Machine-learning estimates, not calculations

Task: estimate the estimated r2SCAN+rVV10 result for LaYO3(110) with an InN(10-10) overlayer.
Answer: ideal work of separation 1.32 J/m^2

Q: What does estimated r2SCAN+rVV10 give for CoAl(110) bonded to AlN(11−20) (remark: this method failed its lab check)?
A: The ideal work of separation is 2.02 J/m^2.

Task: estimate the estimated r2SCAN+rVV10 result for CaF2(111) with a MoP(0001) overlayer (remark: this method failed a lab check: work of separation).
Answer: ideal work of separation 0.85 J/m^2

Task: estimate the estimated r2SCAN+rVV10 result for SrHfO3(101) with a LaMg(100) overlayer (remark: this method failed a lab check: work of separation).
Answer: ideal work of separation 2.28 J/m^2

Q: What does estimated r2SCAN+rVV10 give for hexagonal GaN(11-20) with a Tl(10-10) overlayer (remark: this method failed a lab check: work of separation)?
A: The ideal work of separation is 0.91 J/m^2.

Q: What does estimated r2SCAN+rVV10 give for Fm-3m NbN(100) on R-3 In6WO12(12-3-1) (remark: this method failed a lab check: work of separation)?
A: The ideal work of separation is 2.16 J/m^2.

Q: What does estimated r2SCAN+rVV10 give for PbBr2(101) with a MoSi2(101) overlayer (remark: this method failed a lab check: work of separation)?
A: The ideal work of separation is 0.7 J/m^2.

Q: What does estimated r2SCAN+rVV10 give for CoSn2(101) with a HfSi(210) overlayer?
A: The ideal work of separation is 2.12 J/m^2.

Q: What does estimated r2SCAN+rVV10 give for As2Te3(001) with a CuAl2(101) overlayer (remark: this method failed a lab check: work of separation)?
A: The ideal work of separation is 0.95 J/m^2.

Task: estimate the estimated r2SCAN+rVV10 result for CoGe(001) with a MgAg(110) overlayer.
Answer: ideal work of separation 2.43 J/m^2

Task: estimate the estimated r2SCAN+rVV10 result for Al(110) with a Ni3S2(10-11) overlayer.
Answer: ideal work of separation 1.91 J/m^2

Task: estimate the estimated r2SCAN+rVV10 result for Pbcn FeAl3Si2(001) on F-43m NbFeSb(100) (remark: this method failed a lab check: work of separation).
Answer: ideal work of separation 3.4 J/m^2

Q: What does estimated r2SCAN+rVV10 give for P63/mcm Y5Ge3(0001) on P63mc CdS(0001)A (remark: this method failed a lab check: work of separation)?
A: The ideal work of separation is 2.29 J/m^2.

Task: estimate the estimated r2SCAN+rVV10 result for NiO(100) with a KInTe2(110) overlayer.
Answer: ideal work of separation 0.57 J/m^2

Task: estimate the estimated r2SCAN+rVV10 result for Mo(110) bonded to OsO2(101) (remark: this method has passed no lab check, and failed one on pairs that react).
Answer: ideal work of separation 4.38 J/m^2

Q: What does estimated r2SCAN+rVV10 give for YF3(101) with a KDyS2(0001) overlayer?
A: The ideal work of separation is 0.44 J/m^2.